compound & method & remark & density [g/cm^3] \\
\hline
amorphous W42Fe38Ni20 & ML-r²SCAN & a learned potential made the glass & 13.8 \\
Ge0.48S0.4Sb0.12 glass & ML-r2SCAN+rVV10 & a learned potential made the glass & 4.2 \\
amorphous Pd50In26Sn24 oxide & ML-r2SCAN+rVV10 & a learned potential made the glass & 6.5 \\
Zr0.69Ga0.24In0.07O1.85 glass & ML-r2SCAN+rVV10 & a learned potential made the glass & 5.5 \\
non-crystalline Co0.78P0.11Ge0.08W0.03 & ML-r²SCAN & a learned potential made the glass & 8.9 \\
amorphous Al63B25S12 oxide & ML-r2SCAN+rVV10 & a learned potential made the glass & 2.8 \\
amorphous Ge36Sb26S38 & ML-r2SCAN+rVV10 & a learned potential made the glass & 4.4 \\
Si0.8Zr0.14B0.06Ox glass & ML-r2SCAN+rVV10 & a learned potential made the glass & 2.6 \\
Si0.39Ca0.37Ti0.24O1.63 glass & ML-r2SCAN+rVV10 & a learned potential made the glass & 3.0 \\
P0.58Ba0.42O1.87 glass & ML-r2SCAN+rVV10 & a learned potential made the glass & 4.1 \\
Nb0.55Ti0.28Ta0.17O2.36 glass & ML-r2SCAN+rVV10 & a learned potential made the glass & 4.8 \\
Si0.44Sn0.37Ge0.19Ox glass & ML-r2SCAN+rVV10 & a learned potential made the glass & 4.0 \\